These calculated values have been blurred a little, so none is exact.

Result for monolayer WTeSe stacked on monolayer MgAl2Se4 (remark: this method failed a lab check: barrier for holes), approximate r2SCAN+rVV10 with HSE06 band edges level, valence band lineup (MgAl2Se4 measured from WTeSe): -0.1 eV.
Within the approximate r2SCAN meta-GGA approximation, the segregation energy relative to bulk silicon for Ga in place of Ge or Si at the interface of Ge on Si(001) (0.84×10¹⁴ per cm²) takes the value -0.5 eV.
With the approximate HSE06 hybrid DFT functional, the binding energy E_b (neutral pair from neutral constituents, positive = bound) for the (v_Zn–Si_Ga) defect complex in InGaZnO4 (P2/m, compositionally ordered alloy) (remark: the host may rearrange around v_Zn(0)) works out to 2.91 eV.
Note on a Σ17(410) cobalt grain boundary with fluorine atoms occupying interstices 1 and 3: grain boundary segregation energy per defect with approximate r2SCAN meta-GGA is about -2.3 eV.
Checked the approximate r2SCAN meta-GGA grain boundary segregation energy per defect for a (10-15) ruthenium grain boundary (form 2) containing an interstitial oxygen impurity at position 2 and got -2.15 eV.
We report the approximate r2SCAN meta-GGA dopant energy at the interface relative to that in bulk Si0.75Ge0.25 for Ga in place of Ge or Si at the interface of Si0.75Ge0.25 on Si(110) (0.6×10¹⁴ per cm²) (remark: the alloy is an ordered stand-in) as about -0.05 eV.
System: Ta4N5(001) grown on MgAu(100); functional: approximate r2SCAN+rVV10; work per unit area to separate the interface into two free surfaces: about 1.6 J m-2.
For the E_mig along [0 0 1] of vacancy-assisted diffusion of substitutional Ti on Hf sites in HfO2 (P2_1/c, monoclinic, net charge -4), approximate HSE06 hybrid DFT yields 2.60 eV.
Going by approximate HSE06 hybrid DFT, the migration barrier for 3D diffusion for Ga migration by the interstitial mechanism in MgO (Fm-3m, rock-salt, charge +1) should be 1.0 eV.
The approximate r2SCAN meta-GGA value of the binding energy E_b (C_Si^{×} + In_Si′ -> (C_Si-In_Si)′, positive = bound) for the (In_Si–C_Si) defect complex in Si is 0.6 eV.
Checked the approximate r2SCAN meta-GGA dopant energy at the interface relative to that in bulk Si0.5Ge0.5 for interfacial Na_i in Si0.5Ge0.5/Si(110) (at a coverage of 1.19 × 10¹⁴ atoms cm⁻²) (remark: the alloy is an ordered stand-in) and got about 0.00 eV.
Note that the approximate HSE06 hybrid DFT binding energy E_b (neutral pair from neutral constituents, positive = bound) for the (Zr_Sc–Mg_Sc) defect complex in C-type Sc2O3 is about 4.6 eV.
In this work, the valence band lineup (MoS2 measured from MoSeS) for MoSeS on MoS2 (remark: this method failed a lab check: barrier for holes) at the approximate r2SCAN+rVV10 with HSE06 band edges level is 0.31 eV.
[approximate r2SCAN+rVV10 with HSE06 band edges] The φ_Bn for Im-3m W(110) on Pnma GdAlO3(100) (remark: this method failed a lab check: a barrier's change between two metals on one substrate; 4f levels left out) is about 2.9 eV.
Evaluating the energy on the substitutional site in the interior of Si relative to the main interface site for substitutional Sn on Ge or Si sites at the Ge/Si(111) interface (at a coverage of 1.95 × 10¹⁴ atoms cm⁻²) with approximate HSE06 hybrid DFT gives 0.1 eV.
Result for the ZrO2/AlW interface (remark: a learned potential made the glass), approximate r2SCAN meta-GGA level, unrelaxed work of adhesion: 2.1 J m-2.
Approximate r2SCAN+rVV10 with HSE06 band edges puts the valence band lineup (PtSeTe measured from GaSe) for GaSe on PtSeTe (remark: this method failed a lab check: barrier for holes) at 1.04 eV.
